## NaNb0.5Ta0.5O3/KTaO3 interface, (001) orientation, at the in-plane lattice constant of NdGaO3
an ML model of a dielectric-dependent hybrid + SOC results
remark: this method failed a lab check
band offset VBM(NaTa0.5Nb0.5O3) − VBM(KTaO3): 0.01 eV